Machine-learning estimates for possibly hypothetical materials (not first-principles results).

orthorhombic Co3Ga9Yb2 in Cmcm / ML-r2SCAN meta-GGA / estimated band gap 0.00 eV
rhombohedral CuScSn in R-3m / ML-r2SCAN meta-GGA / estimated band gap 0.00 eV
orthorhombic Ag2Co9Y3 in Immm / ML-r2SCAN meta-GGA / estimated band gap 0.00 eV
monoclinic Ag8Hg3S4Se12Sn4V in Cm / ML-r2SCAN+rVV10 / estimated band gap 0.00 eV
tetragonal AgGaSe4Zn2 in I-42m / ML-TASK / estimated band gap 2.13 eV
orthorhombic C12Mg2Ni12Sn3Zr11 in Cmmm / ML-r2SCAN meta-GGA / estimated band gap 0.00 eV
triclinic Ga7O48SiY24 in P1 / ML-r2SCAN meta-GGA / estimated band gap 0.63 eV
monoclinic Au6BiPd2 in C2/m / ML-r2SCAN meta-GGA / estimated band gap 0.00 eV
orthorhombic Nd7Pr3Pt11Si7 in Immm / ML-r2SCAN meta-GGA (remark: 4f levels left out) / estimated band gap 0.00 eV
Y3NiO in Pnma / ML-r2SCAN meta-GGA / estimated band gap 0.00 eV
monoclinic C3Co2Mn in Cc / ML-r2SCAN meta-GGA / estimated band gap 0.00 eV
hexagonal ordered Ba0.5Sr1.5Cu in P-6m2 / ML-r2SCAN+rVV10 / estimated band gap 0.00 eV